Approximate values from a learned model for possibly hypothetical materials

ML-r2SCANh run on Ag8HgMg15B8O32 in I-4 finished: energy of formation = -2.24 eV/atom